Predictions of a model fitted to DFT for possibly hypothetical materials.

ML-HSE06+SOC predicts that an In0.5Al0.3125Ga0.1875As/In0.125Al0.8125Ga0.0625As0.375P0.625 heterostructure, pseudomorphic on InP(110) (remark: this method failed a lab check) has a valence band offset (first layer relative to the second layer) of 0.3 eV. ML-HSE06+SOC gives an InAs1−xSbx (x = 0.5)/AlAs1−xSbx (x = 0.9375) heterostructure, pseudomorphic on InP(110) (remark: this method failed a lab check) a valence band offset (first layer relative to the second layer) of 0.3 eV. ML-HSE06+SOC predicts that a GaSb/In0.25Al0.75As0.1875Sb0.8125 heterostructure, pseudomorphic on GaAs(001) (remark: this method failed a lab check) has a valence band offset (first layer relative to the second layer) of 0.4 eV. ML-HSE06+SOC predicts that an AlxGa1−xSb (x = 0.5)/InP heterostructure, pseudomorphic on GaSb(110) (remark: this method failed a lab check) has a valence band offset (first layer relative to the second layer) of 0.7 eV. ML-HSE06+SOC gives an InxGa1−xAs (x = 0.625)/InAs heterostructure, pseudomorphic on In0.375Al0.625As(001) (remark: this method failed a lab check) a valence band offset (first layer relative to the second layer) of -0.1 eV. ML-HSE06+SOC gives an InxAl1−xAs (x = 0.125)/In0.75Ga0.25As0.1875P0.8125 heterostructure, pseudomorphic on AlAs0.25Sb0.75(001) (remark: this method failed a lab check) a valence band offset (first layer relative to the second layer) of -0.1 eV. ML-HSE06+SOC gives In0.25Al0.625Ga0.125As/GaAs on InP(001) (remark: this method failed a lab check) a valence band offset (first layer relative to the second layer) of -0.4 eV. ML-HSE06+SOC gives an In0.4375Al0.1875Ga0.375P/In0.8125Ga0.1875As0.1875P0.8125 heterostructure, pseudomorphic on InP(001) (remark: this method failed a lab check) a valence band offset (first layer relative to the second layer) of 0.0 eV. ML-HSE06+SOC predicts that Al0.3125Ga0.6875As0.625P0.375/Al0.125Ga0.875As0.75P0.25 on GaAs(001) (remark: this method failed a lab check) has a valence band offset (first layer relative to the second layer) of -0.1 eV. ML-HSE06+SOC gives an AlxGa1−xSb (x = 0.1875)/Zn0.625Cd0.375S0.0625Se0.9375 heterostructure, pseudomorphic on InP(001) (remark: this method failed a lab check) a valence band offset (first layer relative to the second layer) of 1.6 eV. ML-HSE06+SOC predicts that In0.875Ga0.125As/In0.8125Al0.1875As on InP(001) (remark: this method failed a lab check) has a valence band offset (first layer relative to the second layer) of 0.1 eV. ML-HSE06+SOC predicts that a ZnO/InxGa1−xN (x = 0.0625) heterostructure, pseudomorphic on GaN(0001) (remark: this method failed a lab check) has a valence band offset (first layer relative to the second layer) of 0.0 eV. ML-HSE06+SOC predicts that a CdS1−xTex (x = 0.375)/Cd0.875Mg0.125S0.4375Se0.5625 heterostructure, pseudomorphic on AlAs0.25Sb0.75(001) (remark: this method failed a lab check) has a valence band offset (first layer relative to the second layer) of 0.6 eV. ML-HSE06+SOC predicts that GaAs0.3125Sb0.6875/ZnTe on InAs0.8125Sb0.1875(001) (remark: this method failed a lab check) has a valence band offset (first layer relative to the second layer) of 0.7 eV. ML-HSE06+SOC predicts that Hg0.5Mg0.5Se/In0.875Ga0.125As0.5P0.5 on Al0.375Ga0.625Sb(110) (remark: this method failed a lab check) has a valence band offset (first layer relative to the second layer) of -0.7 eV. ML-HSE06+SOC predicts that Al0.625Ga0.375N/In0.0625Al0.25Ga0.6875N on GaN(0001) (remark: this method failed a lab check) has a valence band offset (first layer relative to the second layer) of -0.3 eV.